Surrogate-model predictions

According to ML-predicted DFT-HSE06, C on O's site next to interstitial Na in monoclinic HfO2 in P21/c has a binding energy (positive if they attract) (Fermi level at the host's own trapped hole's level) of -1 eV.

According to surrogate DFT-HSE06, a pair made of a Ga substitutional on Si and a N substitutional on C in beta-SiC has a binding energy (positive if they attract) (between neutral defects) of 2.91 eV.